Estimated by a model fitted to DFT

Q: What does ML-estimated r2SCAN+rVV10 give for the R3̄m PdCoO₂(0001)/Fd3̄m ZrW₂(111) interface?
A: The work of separation is 6.28 J m-2.

Q: What does ML-estimated r2SCAN+rVV10 give for the I4₁md TaAs(001)/I4₁/amd BaCu₂O₂(001) interface (remark: this method failed a lab check: work of separation)?
A: The work of separation is 0.91 J m-2.

Q: What does ML-estimated r2SCAN+rVV10 give for the P3̄1c Ti₃O(0001)/Pm3̄m LaB₆(111) interface?
A: The work of separation is 4.04 J m-2.

Q: What does ML-estimated r2SCAN+rVV10 give for the P4/mbm V₃B₂(100)/Pnma GaO₂H(100) interface (remark: this method failed a lab check: work of separation)?
A: The work of separation is 1.43 J m-2.

Q: What does ML-estimated r2SCAN+rVV10 give for the Pm3̄m CoGa(110)/P3̄m1 SrZn₂As₂(0001) interface (remark: this method failed a lab check: work of separation)?
A: The work of separation is 1.47 J m-2.

Q: What does ML-estimated r2SCAN+rVV10 give for the P6₃/mmc Nb₂AlC(0001)/Immm LiC(112) interface (remark: this method failed a lab check: work of separation)?
A: The work of separation is 2.86 J m-2.

Task: estimate the ML-estimated r2SCAN+rVV10 result for the P4/mmm CuAu(101)/Fm3̄m SrS(100) interface (remark: this method failed a lab check: work of separation).
Answer: work of separation 0.92 J m-2

Task: estimate the ML-estimated r2SCAN+rVV10 result for P6/mmm YSi2(10-11) on P4/mmm TaRu(111).
Answer: work of separation 3.78 J m-2

Q: What does ML-estimated r2SCAN+rVV10 give for the Pm3̄m YPt₃(100)/Pm3̄m MgPd(110) interface?
A: The work of separation is 3.35 J m-2.

Q: What does ML-estimated r2SCAN+rVV10 give for an In(101) coating on MoB₂(011̄2) (rhombohedral MoB₂ type) (remark: this method has passed no lab check, and failed one on pairs that react)?
A: The work of separation is 2.3 J m-2.

Q: What does ML-estimated r2SCAN+rVV10 give for Pnma Pd3B(110) on Im-3m Ta(110)?
A: The work of separation is 4.3 J m-2.

Q: What does ML-estimated r2SCAN+rVV10 give for Pnma SrSnO3(010) on Pnma CaSnO3(010)?
A: The work of separation is 3.12 J m-2.

Q: What does ML-estimated r2SCAN+rVV10 give for the Pnnm CuSe₂(010)/P2₁/c MoO₂(100) interface?
A: The work of separation is 1.06 J m-2.

Q: What does ML-estimated r2SCAN+rVV10 give for the Fm3̄m Ac(110)/Ama2 Sr₂SnS₄(010) interface (remark: this method failed a lab check: work of separation)?
A: The work of separation is 2.24 J m-2.

Q: What does ML-estimated r2SCAN+rVV10 give for the P6₃/mmc Sr(0001)/I4₁/a BaMoO₄(101) interface (remark: this method failed a lab check: work of separation)?
A: The work of separation is 0.82 J m-2.

Task: estimate the ML-estimated r2SCAN+rVV10 result for the Pm3̄m PrB₆(111)/Pbcn MgNb₂O₆(100) interface (remark: this method failed a lab check: work of separation).
Answer: work of separation 0.98 J m-2

Q: What does ML-estimated r2SCAN+rVV10 give for the C2/m Nb₆C₅(111̄)/P6₃/mmc Ta₂GaC(0001) interface?
A: The work of separation is 4.3 J m-2.

Task: estimate the ML-estimated r2SCAN+rVV10 result for the Fm3̄m TaN(100)/R3m GeTe(112̄0) interface (remark: this method failed a lab check: work of separation).
Answer: work of separation 1.17 J m-2

Task: estimate the ML-estimated r2SCAN+rVV10 result for P4/nmm TaMoN(001) on Pm-3m TiTc(111).
Answer: work of separation 3.09 J m-2

Task: estimate the ML-estimated r2SCAN+rVV10 result for the F4̄3m CdSe(110)/I4/mcm KN₃(100) interface.
Answer: work of separation 0.38 J m-2

Q: What does ML-estimated r2SCAN+rVV10 give for I4/mmm Sr4P2O(001) on Pnma BaI2(100)?
A: The work of separation is 0.3 J m-2.

Q: What does ML-estimated r2SCAN+rVV10 give for R-3m B13C2(01-12) on P41212 SiO2(101) (remark: this method failed a lab check: work of separation)?
A: The work of separation is 2.76 J m-2.

Q: What does ML-estimated r2SCAN+rVV10 give for the P6₄22 TaSi₂(0001)/Cmcm BaZnOS(011) interface (remark: this method failed a lab check: work of separation)?
A: The work of separation is 1.27 J m-2.

Q: What does ML-estimated r2SCAN+rVV10 give for I-4 Zr3Te(110) on Pm-3m NbRh3(100)?
A: The work of separation is 5.16 J m-2.